formula; symmetry; system; functional; remark; result
trigonal In4Si; P-3m1, #164; (0001)-oriented surface; ML-RPBE; -; adsorption energy of atomic hydrogen at the GGA-RPBE level 0.55 eV
orthorhombic Sb; Cmce, #64; dilute substitutional boron dopant; ML-r2SCAN+rVV10; -; solution enthalpy referenced to the pure solute element 2.00 eV
rhombohedral TiLa3Se6; R-3, #148; (02-21)-oriented surface, from the bulk band edges; ML-r2SCAN+U; -; valence band maximum below the vacuum level 4.60 eV
triclinic NbTiScO6; P-1, #2; -; ML-HSE06; -; estimated band gap Eg 4.62 eV
Pb6H15Cl3N3As3; P-1; -; ML-r2SCAN+rVV10; -; me* 0.39 m0
orthorhombic RhFe2; Cmmm, #65; (2 0 1)-oriented surface; ML-r2SCAN; -; workfunction 4.63 eV
ZnGa2O4(001)/Fe(110) interface; -; -; ML-r2SCAN+rVV10 with HSE06 band edges; -; electron injection barrier 0.83 eV
orthorhombic W2TaB; Pmmn, #59; -; ML-r2SCAN; -; estimated band gap Eg 0.00 eV
ZrCu2Al4; P21/m; -; ML-r2SCAN; -; plasma frequency 3.27 eV
glassy GeAsS (atomic ratio Ge:As:S = 21:9:70); -; -; ML-r2SCAN; a learned potential made the glass; εs 6.04
monoclinic MgAgGe2O6; C2/c, #15; -; ML-r2SCAN; without LO-TO splitting; highest optical phonon frequency at Γ 833 cm⁻¹
monoclinic V2RuBaO8; C2/m, #12; (0 0 1)-oriented surface; ML-r2SCAN; -; valence band maximum below the vacuum level 3.34 eV
amorphous Ge21S57Sb22; -; -; ML-r2SCAN+rVV10; a learned potential made the glass; mass density 3.58 g/cm^3
cubic Rh5Ni15ScZr3Y16; Fm-3m, #225; -; ML-PBEsol; -; bulk elastic modulus 104 GPa
monoclinic Ba2ZnO3(001)/orthorhombic LaAsTe(001); -; -; ML-r2SCAN+rVV10; this method failed a lab check; W_sep 1.15 J/m^2
1L PtTe2 in contact with TaSe2; -; -; ML-r2SCAN+rVV10 with HSE06 band edges; this method failed a lab check; electron injection barrier 0.98 eV
cubic Si(110)/tetragonal AlInAs2(112) [zincblende (110)] junction; -; -; ML-r2SCAN+rVV10 with HSE06 band edges; -; valence band offset of Si with respect to AlInAs2 0.19 eV
monoclinic RuSbTe; P21/c, #14; hydrogen in an interstitial position, in the growth that favours it most; ML-r2SCAN with HSE06 band edges; further charges may be stable; defect formation energy E^f for a mid-gap Fermi level 1.26 eV
hexagonal Nb2SC; P63/mmc, #194; (10-10)-oriented surface; ML-RPBE; -; adsorption energy of atomic oxygen at the GGA-RPBE level -0.90 eV
(Be,Sr)Ox-inserted amorphous SiO2/HfO2 (inserted cations: 50% Be, 50% Sr); -; -; ML-r2SCAN; "a learned potential made the glass; this method failed a lab check; the HfO2 is largely crystalline"; Vt shift -0.661 V
tetragonal HfSc5N6; I422, #97; (1 1 6)-oriented surface; ML-r2SCAN; -; workfunction 2.30 eV
tetragonal Sc2Cd3O6; I4/mmm, #139; nitrogen-for-oxygen substitution, in the growth that favours it most; ML-r2SCAN with HSE06 band edges; further charges may be stable; defect formation energy E^f for a mid-gap Fermi level 3.33 eV
Ta5Pt; C2/m; -; ML-r2SCAN; -; ΔHf -0.28 eV atom⁻¹
tetragonal Y2C2S; P42/mnm, #136; -; ML-PBEsol; -; bulk elastic modulus 105 GPa
orthorhombic Hg4Cd8Se9S3; Pmc21, #26; lanthanum-for-mercury substitution; ML-HSE06; further charges may be stable; (+/0) donor level above the valence band 1.09 eV
orthorhombic BaRbI3; Cmcm, #63; -; ML-r2SCAN+rVV10; -; me* 0.68 m0
tetragonal BiSrBa2As3; P4, #75; -; ML-DD-r2SCANH with spin-orbit coupling; -; estimated band gap Eg 0.94 eV
monolayer BiOI on VN(100); -; -; ML-r2SCAN+rVV10; -; Wad (unrelaxed) 0.39 J/m^2
monoclinic Pd2ScY3Sr2O12; P21/c, #14; -; ML-r2SCAN; -; me* 2.9 m0
In0.3125Ga0.6875As0.3125Sb0.6875/In0.625Al0.375As on InAs(001); -; -; ML-HSE06 with spin–orbit coupling; this method failed a lab check; conduction band offset of In0.625Al0.375As with respect to In0.3125Ga0.6875As0.3125Sb0.6875 -0.04 eV
tetragonal Na4TeO5; I4, #79; -; ML-HSE06; -; electronic dielectric constant 2.76
hexagonal GdS3H3; P63/m, #176; -; ML-HSE06+D3; -; estimated band gap Eg 3.32 eV